Within ML-r2SCAN+rVV10, MgPbF6 (R-3, No. 148) is found to have a ΔEf of -2.80 eV/atom. BiSn2Pd3Zr2Gd (P3121, No. 152) was studied in ML-DFT (r2SCAN), where its ΔEf equals -0.80 eV/atom. Within ML-r2SCAN+rVV10, ZnRbBr3 (Cmc21, No. 36) is found to have a ΔEf of -1.45 eV/atom. ZrRe2O6 (R-3m) was studied in ML-r2SCAN+rVV10, where its ΔEf equals -2.25 eV/atom. Sn2CuPaTh2 (P-3m1, No. 164) was studied in ML-r2SCAN+rVV10, where its ΔEf equals -0.42 eV/atom. Within ML-r2SCAN+rVV10, Ag3Cs12C5 (P321, No. 150) is found to have a ΔEf of 0.03 eV/atom. La5S3C (P63/mcm) was studied in ML-DFT (r2SCAN), where its ΔEf equals -1.61 eV/atom. Ni2HfB2 (I4/mmm, No. 139) was studied in ML-DFT (r2SCAN), where its ΔEf equals -0.66 eV/atom. Within ML-r2SCAN+rVV10, ScYK2Te4 (P2/m, No. 10) is found to have a ΔEf of -1.57 eV/atom. BaPu(PO4)2 (C2/m) was studied in ML-r2SCAN+U, where its ΔEf equals -3.07 eV/atom. BaSr10Ca2 (Fmmm) was studied in ML-DFT (r2SCAN), where its ΔEf equals 0.03 eV/atom. Within ML-DFT (r2SCAN), Pd5HfAs2 (I4/mmm, No. 139) is found to have a ΔEf of -0.54 eV/atom.